Estimates, from a fitted model

Columns: ML-estimated static dielectric constant; ML-estimated modulus of rigidity [GPa]; ML-estimated energy gap [eV]
Mg0.31Zn0.69O: 7.5 46 4.0
Sr5Ta2.5Sb1.5O15 (No. 164): 25.3 68 4.1
Se0.7S0.3: 9.2 9 2.1
Ba2EuTaO6 (barium europium tantalum oxide) (No. 87): 35.4 65 3.8
O3N: 3.72 6.2 3.5
Gd3Y4Ta3Si7O32: 11.6 74 5.5
K3Er(AsS4)2: 9.6 10 2.3
Ba1.96Sr0.04YbNbCe0.018O6.036: 34.7 71 3.9
BaI0.8P0.2F (No. 129): 9.4 15 3.1
HfYSiO6: 12.7 80 6.1
LiBiSWO8 (No. 88): 26.0 33 3.5
PbSn0.74Ti0.26O3 (lead tin titanium oxide): 212 52 3.4
Br0.4Cd0.6: 18.5 9 1.9
Bi0.07Y0.93VO4 (bismuth yttrium vanadium oxide): 11.9 50 3.5
Ag2SrFe(AsO4)2: 11.1 28 2.4
Ba3MgAs2O9: 13.3 45 5.2
Gd2MnZnO6: 20.5 70 2.3
Ba4HfZr3O12 (barium hafnium zirconium oxide): 49.2 100 4.7
Al2S2.75Se0.25: 10.6 34 3.7
HoTaGeO6: 19.0 80 4.5
CaH2Se2O7: 7.5 20 5.0
Ta4Mg2Sn2WO19: 24.1 90 4.0
CsP0.999Mo0.001O3: 6.3 11 6.5
In0.003Ga0.997As (indium gallium arsenide): 12.8 46 1.4